{"compound": "non-crystalline AlSiOx (Al:Si = 85:15)", "method": "ML-hybrid DFT (HSE06)", "remark": "a learned potential made the glass", "predicted band gap (tail states included) [eV]": 5.4}
{"compound": "non-crystalline Ga–Si–Te–S (14 at.% Ga, 32 at.% Si, 23 at.% Te and 31 at.% S)", "method": "ML-r2SCAN+D3", "remark": "a learned potential made the glass", "predicted band gap E_g excluding band-tail states [eV]": 1.8}
{"compound": "non-crystalline Ge–Te–Se (58 at.% Ge, 15 at.% Te and 27 at.% Se)", "method": "ML-hybrid DFT (HSE06)", "remark": "a learned potential made the glass", "predicted band gap E_g excluding band-tail states [eV]": 1.5}
{"compound": "non-crystalline SiAlTaTiOx (Si:Al:Ta:Ti = 36:34:21:9)", "method": "ML-hybrid DFT (HSE06)", "remark": "a learned potential made the glass", "predicted band gap (tail states included) [eV]": 4.6}
{"compound": "non-crystalline SiLaTiOx (Si:La:Ti = 72:18:10)", "method": "ML-DFT (r2SCAN)", "remark": "a learned potential made the glass", "predicted band gap (tail states included) [eV]": 3.6}
{"compound": "non-crystalline Si-Y-Sr-O-N (cation ratio Si:Y:Sr = 56:27:17, N/(N+O) = 0.22)", "method": "ML-DFT (r2SCAN)", "remark": "a learned potential made the glass", "predicted band gap (tail states included) [eV]": 3.6}
{"compound": "non-crystalline TaYSiSrOx (Ta:Y:Si:Sr = 62:19:13:6)", "method": "ML-DFT (r2SCAN)", "remark": "a learned potential made the glass", "predicted band gap (tail states included) [eV]": 3.8}
{"compound": "amorphous As38Se42S20", "method": "ML-r2SCAN+D3", "remark": "a learned potential made the glass", "predicted band gap E_g excluding band-tail states [eV]": 1.8}
{"compound": "non-crystalline LaSiYOx (La:Si:Y = 44:34:22)", "method": "ML-hybrid DFT (HSE06)", "remark": "a learned potential made the glass", "predicted band gap (tail states included) [eV]": 5.5}
{"compound": "non-crystalline Ge–Te–Se (14 at.% Ge, 15 at.% Te and 71 at.% Se)", "method": "ML-hybrid DFT (HSE06)", "remark": "a learned potential made the glass", "predicted band gap E_g excluding band-tail states [eV]": 2.0}
{"compound": "amorphous As87La10Ti3 oxide", "method": "ML-DFT (r2SCAN)", "remark": "a learned potential made the glass", "predicted band gap (tail states included) [eV]": 3.2}
{"compound": "non-crystalline Cd–Si–Se–S (37 at.% Cd, 3 at.% Si, 31 at.% Se and 29 at.% S)", "method": "ML-r2SCAN+D3", "remark": "a learned potential made the glass", "predicted band gap E_g excluding band-tail states [eV]": 2.1}
{"compound": "non-crystalline LaSiYOx (La:Si:Y = 35:34:31)", "method": "ML-hybrid DFT (HSE06)", "remark": "a learned potential made the glass", "predicted band gap (tail states included) [eV]": 5.5}
{"compound": "non-crystalline Ge–Sb–Te (32 at.% Ge, 17 at.% Sb and 51 at.% Te)", "method": "ML-hybrid DFT (HSE06)", "remark": "a learned potential made the glass", "predicted band gap E_g excluding band-tail states [eV]": 1.2}
{"compound": "amorphous Ta45Al33As22 oxide", "method": "ML-DFT (r2SCAN)", "remark": "a learned potential made the glass", "predicted band gap (tail states included) [eV]": 3.7}
{"compound": "non-crystalline Ga–Sb–Te–Se (10 at.% Ga, 20 at.% Sb, 53 at.% Te and 17 at.% Se)", "method": "ML-hybrid DFT (HSE06)", "remark": "a learned potential made the glass", "predicted band gap E_g excluding band-tail states [eV]": 1.3}
{"compound": "non-crystalline Si-Al-O-N (cation ratio Si:Al = 73:27, N/(N+O) = 0.37)", "method": "ML-DFT (r2SCAN)", "remark": "a learned potential made the glass", "predicted band gap (tail states included) [eV]": 3.7}
{"compound": "amorphous Al21Sb25Ge5Se34S15", "method": "ML-hybrid DFT (HSE06)", "remark": "a learned potential made the glass", "predicted band gap E_g excluding band-tail states [eV]": 2.0}
{"compound": "non-crystalline Al-Te-O-N (cation ratio Al:Te = 51:49, N/(N+O) = 0.06)", "method": "ML-hybrid DFT (HSE06)", "remark": "a learned potential made the glass", "predicted band gap (tail states included) [eV]": 3.6}
{"compound": "non-crystalline Ta-Si-La-Sr-O-N (cation ratio Ta:Si:La:Sr = 44:23:17:16, N/(N+O) = 0.26)", "method": "ML-hybrid DFT (HSE06)", "remark": "a learned potential made the glass", "predicted band gap (tail states included) [eV]": 3.8}
{"compound": "non-crystalline Si-Mg-Y-O-N (cation ratio Si:Mg:Y = 66:19:15, N/(N+O) = 0.33)", "method": "ML-DFT (r2SCAN)", "remark": "a learned potential made the glass", "predicted band gap (tail states included) [eV]": 3.5}
{"compound": "non-crystalline SiAlOx (Si:Al = 92:8)", "method": "ML-DFT (r2SCAN)", "remark": "a learned potential made the glass", "predicted band gap (tail states included) [eV]": 5.2}
{"compound": "amorphous Ge11Ga14Te63Se12", "method": "ML-r2SCAN+D3", "remark": "a learned potential made the glass", "predicted band gap E_g excluding band-tail states [eV]": 1.0}
{"compound": "non-crystalline Ta-Si-La-O-N (cation ratio Ta:Si:La = 49:28:23, N/(N+O) = 0.16)", "method": "ML-DFT (r2SCAN)", "remark": "a learned potential made the glass", "predicted band gap (tail states included) [eV]": 3.1}
{"compound": "non-crystalline Al-Si-Ti-O-N (cation ratio Al:Si:Ti = 53:42:5, N/(N+O) = 0.23)", "method": "ML-DFT (r2SCAN)", "remark": "a learned potential made the glass", "predicted band gap (tail states included) [eV]": 2.5}
{"compound": "non-crystalline Ge–Te–Se (39 at.% Ge, 20 at.% Te and 41 at.% Se)", "method": "ML-r2SCAN+D3", "remark": "a learned potential made the glass", "predicted band gap E_g excluding band-tail states [eV]": 1.3}
{"compound": "non-crystalline As–Se–S (24 at.% As, 51 at.% Se and 25 at.% S)", "method": "ML-r2SCAN+D3", "remark": "a learned potential made the glass", "predicted band gap E_g excluding band-tail states [eV]": 1.8}
{"compound": "amorphous Ge17Si24Se59", "method": "ML-r2SCAN+D3", "remark": "a learned potential made the glass", "predicted band gap E_g excluding band-tail states [eV]": 2.0}
{"compound": "non-crystalline SiMgOx (Si:Mg = 54:46)", "method": "ML-hybrid DFT (HSE06)", "remark": "a learned potential made the glass", "predicted band gap (tail states included) [eV]": 5.4}
{"compound": "amorphous Ge25Sb13Se62", "method": "ML-r2SCAN+D3", "remark": "a learned potential made the glass", "predicted band gap E_g excluding band-tail states [eV]": 1.7}
{"compound": "non-crystalline SiSrOx (Si:Sr = 88:12)", "method": "ML-hybrid DFT (HSE06)", "remark": "a learned potential made the glass", "predicted band gap (tail states included) [eV]": 5.5}
{"compound": "non-crystalline SiAlMgLaOx (Si:Al:Mg:La = 35:27:26:12)", "method": "ML-DFT (r2SCAN)", "remark": "a learned potential made the glass", "predicted band gap (tail states included) [eV]": 4.3}